# Surrogate-model predictions

ML-r2SCAN meta-GGA run on Zr2PdAg3In2 (space group No. 115) finished: shear-wave speed cs = 1.8 km s⁻¹
ML-r2SCAN meta-GGA run on NbMoSi6 (space group Pmm2) finished: shear-wave speed cs = 5.0 km s⁻¹
ML-r2SCAN meta-GGA run on LiZn2Sn (space group No. 225) finished: shear-wave speed cs = 1.4 km s⁻¹
ML-r2SCAN meta-GGA run on PdZrRuIr (space group F-43m) finished: shear-wave speed cs = 2.7 km s⁻¹
ML-r2SCAN+rVV10 run on YInOS (space group No. 1) finished: shear-wave speed cs = 2.1 km s⁻¹
ML-r2SCAN+U run on Na4MnTeO6 (space group No. 13) finished: shear-wave speed cs = 3.4 km s⁻¹
ML-r2SCAN meta-GGA run on Ca2Ir4ZnAl3 (space group No. 115) finished: shear-wave speed cs = 2.1 km s⁻¹
ML-r2SCAN meta-GGA run on LaNiRhGeAs (space group P4/nmm) finished: shear-wave speed cs = 2.6 km s⁻¹
ML-r2SCAN+rVV10 run on C5H16Cl2O9As2Cu (space group No. 2) finished: shear-wave speed cs = 1.9 km s⁻¹
ML-r2SCAN meta-GGA run on Zr5NbSb2 (space group No. 115) finished: shear-wave speed cs = 2.5 km s⁻¹
ML-r2SCAN+rVV10 run on AgNb3VTe8 (space group No. 119) finished: shear-wave speed cs = 1.8 km s⁻¹
ML-r2SCAN+U run on K2La3Lu3H12Se4O28 (space group No. 15) finished: shear-wave speed cs = 2.5 km s⁻¹
ML-r2SCAN meta-GGA run on Ba2SrAl2Si2 (space group No. 71) finished: shear-wave speed cs = 2.6 km s⁻¹
ML-r2SCAN meta-GGA run on Y9Sc3AgRh2Au8 (space group No. 189) finished: shear-wave speed cs = 1.7 km s⁻¹
ML-r2SCAN meta-GGA run on CrCo3Ir12 (space group No. 123) finished: shear-wave speed cs = 3.1 km s⁻¹
ML-r2SCAN meta-GGA run on Ti3GaO (space group No. 127) finished: shear-wave speed cs = 3.6 km s⁻¹
ML-r2SCAN+U run on ordered Zn1.5Hg1.5O4 (space group No. 12) finished: shear-wave speed cs = 1.7 km s⁻¹
ML-r2SCAN+U run on MnCr6Fe2Ir3O18 (space group No. 12) finished: shear-wave speed cs = 3.5 km s⁻¹
ML-r2SCAN meta-GGA run on Mo2Co2IrRuAl2 (space group No. 115) finished: shear-wave speed cs = 3.0 km s⁻¹
ML-r2SCAN meta-GGA run on Sr4SiN4 (space group P-1) finished: shear-wave speed cs = 2.7 km s⁻¹
ML-r2SCAN+rVV10 run on Mn4Sn5Po6Te2 (space group No. 162) finished: shear-wave speed cs = 1.7 km s⁻¹
ML-r2SCAN meta-GGA run on BaAlSnF (space group No. 129) finished: shear-wave speed cs = 2.1 km s⁻¹
ML-r2SCAN meta-GGA run on Ti3TaNi12 (space group No. 229) finished: shear-wave speed cs = 3.2 km s⁻¹
ML-r2SCAN meta-GGA run on RaTa2O3(PO4)2 (space group No. 167) finished: shear-wave speed cs = 3.0 km s⁻¹